Machine-learning estimates, not calculations

monoclinic gallia, iron–rhenium complex (Fe(Ga)–Re(Ga)) | ML-estimated HSE06 | binding energy E_b (positive means attraction) for (Fe(Ga)–Re(Ga))⁰ from Fe(Ga)⁰ + Re(Ga)⁰ 0.37 eV
gallium mononitride, germanium–zirconium complex (Ge(Ga)–Zr(Ga)) | estimated HSE06 | binding energy E_b (positive means attraction) for (Ge(Ga)–Zr(Ga))⁺¹ from Ge(Ga)⁺¹ + Zr(Ga)⁺¹ + e⁻ -0.38 eV
4H-carborundum (P6_3mc, no. 186), beryllium–hydrogen complex (Be(Si)–H(C)) | surrogate HSE06 | binding energy E_b (positive means attraction) for (Be(Si)–H(C))⁺¹ from Be(Si)⁰ + H(C)⁺¹ 1.75 eV
α-Al2O3 (R-3c), W on Al's site next to Y on Al's site | ML-HSE06 | binding energy E_b (positive means attraction) for (W(Al)–Y(Al))⁺³ from W(Al)⁺³ + Y(Al)⁰ 0.17 eV
monoclinic zirconium oxide, copper–tantalum complex (Cu(Zr)–Ta(Zr)) | ML-estimated HSE06 | binding energy E_b (positive means attraction) for (Cu(Zr)–Ta(Zr))⁻¹ from Cu(Zr)⁻² + Ta(Zr)⁺¹ 0.6 eV
cuprite dicopper oxide, phosphorus–beryllium complex (P(O)–Be(i)) | ML-estimated HSE06 | binding energy E_b (positive means attraction) for (P(O)–Be(i))⁰ from P(O)⁻¹ + Be(i)⁺¹ 0.94 eV
monoclinic hafnium zirconate (Pc, no. 7), phosphorus–hydrogen complex (P(O)–H(i)), chemically ordered alloy | surrogate HSE06 | binding energy E_b (positive means attraction) for neutral pair from neutral constituents 3.69 eV
α-quartz silicon(IV) oxide (P3_221, no. 154), gallium–strontium complex (Ga(Si)–Sr(Si)) | surrogate HSE06 | binding energy E_b (positive means attraction) for (Ga(Si)–Sr(Si))⁻³ from Ga(Si)⁻¹ + Sr(Si)⁻² -1.79 eV